Approximate values: calculated results with some random noise added.

Q: What is the approximate DFT (r2SCAN) top of the highest hop in which the guest moves for carbon-vacancy-assisted migration of carbon-site tin in C (Fd-3m, cubic, diamond-cubic, 2- charge state) (remark: r2SCAN's barrier changed by -0.90 eV from the smaller supercell to the larger, so it may not be converged in the cell's size)? A: 9.9 eV.
This section concerns Zr migration by the vacancy mechanism in La2O3 (P-3m1, hexagonal, on La's site, paired with a vacancy of La, charge -2), whose top of the highest hop in which the guest moves in approximate hybrid DFT (HSE06) is 1.68 eV.
The approximate hybrid DFT (HSE06) functional places the top of the highest hop in which the guest moves for Se migration by the vacancy mechanism in Si (Fd-3m, diamond-cubic, on Si's site, paired with a vacancy of Si, charge 0, unpaired electrons: 2) (remark: If the spin changes on the way, to 0 unpaired electrons, the barrier in r2SCAN could be as low as 2.00 eV; If the spin changes on the way, to 0 unpaired electrons, the barrier in HSE06 could be as low as 2.01 eV) at 1.1 eV.
Turning to rhodium-vacancy-assisted migration of rhodium-site tungsten in Rh, the approximate DFT (r2SCAN) top of the highest hop in which the guest moves amounts to 2.09 eV.
Our approximate DFT (r2SCAN) estimate of the top of the highest hop in which the guest moves for oxygen-vacancy-assisted migration of oxygen-site nitrogen in Al2O3 (R-3c, rhombohedral, corundum, 1+ charge state) is about 2.02 eV.
Q: What is the approximate hybrid DFT (HSE06) top of the highest hop in which the guest moves for indium-vacancy-assisted migration of indium-site yttrium in InP (3- charge state)? A: 0.4 eV.
Going by approximate DFT (r2SCAN), the top of the highest hop in which the guest moves for zinc-vacancy-assisted migration of zinc-site calcium in ZnTe (2- charge state) should be 0.4 eV.
Entry for sulfur-vacancy-assisted migration of sulfur-site selenium in WS2 (P63/mmc, hexagonal, bulk 2H, neutral charge state) (remark: At the highest saddle the closed shell isn't the lowest electronic state; If the spin changes on the way, to 2 unpaired electrons, the barrier in r2SCAN could be as low as 3.18 eV; If the spin changes on the way, to 2 unpaired electrons, the barrier in HSE06 could be as low as 3.23 eV): approximate hybrid DFT (HSE06) top of the highest hop in which the guest moves = about 2.85 eV.
For oxygen-vacancy-assisted migration of oxygen-site fluorine in In2O3 (Ia-3, cubic, bixbyite, 3+ charge state) (remark: The guest and the vacancy have formal charges of one sign, so they may repel, and be kept together only by the definition), approximate DFT (r2SCAN) gives the top of the highest hop in which the guest moves as about 0.6 eV.
For oxygen-vacancy-assisted migration of oxygen-site fluorine in TaLiO3 (R3c, rhombohedral, rhombohedral, 3+ charge state) (remark: The guest and the vacancy have formal charges of one sign, so they may repel, and be kept together only by the definition), the approximate DFT (r2SCAN) top of the highest hop in which the guest moves is 1.19 eV.
